A fitted model's guesses for real and hypothetical materials:

[ML-DFT (r2SCAN)] Fe8Co3Au intermetallic (space group P321): bulk modulus = 182 GPa
[ML-DFT (r2SCAN)] AgAlSiO4 (space group I-4), (100) surface: valence band maximum below the vacuum level = 6.8 eV
[ML-DFT (r2SCAN)] MgPt9Al2 intermetallic (space group P4/mmm): shear modulus = 92 GPa
[ML-r2SCAN+rVV10 with HSE06 band edges] monoclinic gallium oxide (100)/antimony trisulfide (100) heterojunction: VBM of the film relative to the substrate = -2.1 eV
[ML-r2SCAN+rVV10] titanium disilicide (010) [Cmcm]/manganese arsenide (10-10) stack (remark: this method failed a lab check): ideal work of separation (W_sep) = 2.1 J/m^2
[ML-DFT (r2SCAN)] bismuth oxide Bi2O (space group P-3m1), (0001)-oriented surface: WF = 4.3 eV
[ML-HSE06 + spin-orbit coupling] In0.5Al0.1875Ga0.3125As–Al0.25In0.75P heterointerface, pseudomorphic on GaP(001) (remark: this method failed a lab check): CBM of the second layer relative to the first layer = 0.2 eV
[ML-r2SCAN+rVV10] molybdenum(100)–ML platinum disulfide interface: work of separation without relaxation = 4.6 J/m^2